Properties predicted by machine learning (not calculations).

crystal & symmetry & method & elastic shear modulus [GPa] \\
\hline
Ba$_{2}$MnO$_{4}$ & #212 & ML-r2SCAN+U & 43.8 \\
Nb$_{3}$Tl$_{3}$Se$_{2}$Cl$_{12}$O$_{9}$ & #15 & ML-r2SCAN+rVV10 & 9.0 \\
KTl$_{2}$LuF$_{6}$ & #87 & ML-r²SCAN & 11.9 \\
ZnFeSbP & #160 & ML-r2SCAN+rVV10 & 28.7 \\